Estimates from a network trained on simulations for known or invented materials (not calculations).

- Ba4Te2As3PO18 in R3: ML-r2SCAN+rVV10 effective mass of holes in the c direction 7.2 m₀
- Mn2Ca5Li2Cl16 in C2/m: ML-r2SCAN+U+rVV10 CB1–CB2 separation within the CBM spin channel 0.05 eV
- Sn6Fe7Ag4 in Im-3m: ML-DFT (r2SCAN) min(E_non-FM) − EFM -5 meV per magnetic atom
- IrGa5In18LaCa7 in P4/mmm: ML-DFT (r2SCAN) second-order elastic constant C12 31 GPa
- potassium(110) coating on Ta-terminated tungsten carbide-type tantalum nitride (10−11): ML-r2SCAN+rVV10 (remark: this method failed a lab check) interfacial work of adhesion (bounded above by 2γ of the metal) 0.261 J/m2
- Al2Au8Ba in C2/m: ML-DFT (r2SCAN) predicted energy gap including spin-orbit interaction 0.00 eV
- Ni2SnO4 in Pnma, (010) surface, from the bulk band edges: ML-r2SCAN+U electron affinity (EA) 4.67 eV
- Y3Fe3Ni2 in Pm: ML-DFT (r2SCAN) R(450 nm) 52.7 %